# Values estimated by a neural network for real and hypothetical materials

CsLiMnCd2Pt3O10 (C2/c)
functional: ML-r2SCAN meta-GGA
cohesive energy: 4.20 eV/atom

Ag7Mn4Ca16 (R-3m)
functional: ML-r2SCAN meta-GGA
cohesive energy: 2.61 eV/atom

CaNiPdGa5 (Imm2)
functional: ML-r2SCAN meta-GGA
cohesive energy: 3.61 eV/atom

Nb2SeS2 (P1)
functional: ML-r²SCAN+rVV10
cohesive energy: 5.70 eV/atom

Cs2Ba(CO3)2 (R-3m)
functional: ML-r2SCAN meta-GGA
cohesive energy: 5.35 eV/atom

NaCaAs (P6_3/mmc)
functional: ML-r2SCAN meta-GGA
cohesive energy: 3.01 eV/atom

K4PdO3 (Pbca)
functional: ML-r2SCAN meta-GGA
cohesive energy: 3.22 eV/atom

ordered HfSiTe0.5Se0.5 (P4mm)
functional: ML-r²SCAN+rVV10
cohesive energy: 5.67 eV/atom

TaTiN2 (P6_3/mmc)
functional: ML-r2SCAN meta-GGA
cohesive energy: 7.02 eV/atom

Sc4SeAsS2 (P2/m)
functional: ML-r2SCAN meta-GGA
cohesive energy: 5.36 eV/atom

Sn3Sb4 (P42nm)
functional: ML-r²SCAN+rVV10
cohesive energy: 3.02 eV/atom

Th3Mg2Ga3Re3H10 (P4/mmm)
functional: ML-r2SCAN meta-GGA
cohesive energy: 3.98 eV/atom

Hg2P3 (Fddd)
functional: ML-r²SCAN+rVV10
cohesive energy: 2.30 eV/atom

CaVRh2 (P4/mmm)
functional: ML-r2SCAN meta-GGA
cohesive energy: 4.80 eV/atom

Mn2Zn4Pt2Au (P-62c)
functional: ML-r2SCAN meta-GGA
cohesive energy: 3.39 eV/atom

AlSiGe (P-62m)
functional: ML-r2SCAN meta-GGA
cohesive energy: 3.94 eV/atom